Machine-learning estimates, not calculations

When the 1NN complex of In at a site normally held by Si with Al substituting for Si in 4H-SiC is calculated with surrogate HSE06 (remark: shallow levels aren't counted), the E(-1/-2) − E_VBM is 0.98 eV. We ran surrogate HSE06 on a complex of substitutional Cd on the Hf site and a vanadium interstitial defect in hafnium dioxide (HfO2) [Pca21] (remark: shallow levels aren't counted) and found that its (-4/-5) charge transition level above the VBM is 6.02 eV. When Be on Al's site next to C on O's site in α-Al2O3 is calculated with surrogate HSE06 (remark: shallow levels aren't counted), the +5/+3 level relative to the VBM is 1.4 eV. When the Ta-on-Ti substitution directly beside a single Zn atom replacing Ti in tetragonal SrTiO3 [I4/mcm] is calculated with ML-HSE06, the neutral binding energy is 2.62 eV. When C at a N site next to a Hf_B substitution in c-BN is calculated with ML-HSE06 (remark: shallow levels aren't counted), the location of ε(+1/0) above the valence band edge is 0.47 eV. When the Ge_Ga-Be_i complex in wurtzite GaN [P63mc] is calculated with ML-estimated HSE06 (remark: shallow levels aren't counted), the +3/+1 thermodynamic level (from VBM) is 2.68 eV. When the +2 state of Pd atom at an interstitial site in tetragonal ZrO2 is calculated with ML-predicted r2SCAN, the migration barrier is 2.19 eV. We ran ML-predicted HSE06 on substitutional Cd on the In sublattice beside substitutional Ag on the Ga sublattice in crystalline InGaZnO4, with Ga and Zn ordered in rows (remark: shallow levels aren't counted) and found that its charge transition level (-1/-2) below the conduction band minimum is 1.74 eV. When C on N's site next to interstitial vanadium (V, which isn't a vacancy) in beta-Si3N4 [P63/m] is calculated with ML-predicted HSE06 hybrid DFT, the binding energy (positive if they attract) (C_N(0) + vanadium_i(+2) → C_N–vanadium_i(+2)) is 0.89 eV. We ran surrogate HSE06 on the F_Te-O_i complex in cubic CdTe (remark: shallow levels aren't counted) and found that its ε(+1/-1) referenced to the valence band edge is 1.41 eV. We ran ML-predicted r2SCAN on the +2 state of interstitial Zr atoms in fluorite CaF2 and found that its hopping barrier for long-range diffusion is 2.27 eV. We ran estimated HSE06 on Ca on the Ga sublattice immediately neighbouring the As-on-O substitution in β-Ga2O3 and found that its defect-pair binding energy for As_O(+5) + Ca_Ga(-1) → As_O–Ca_Ga(+4) is 2.55 eV.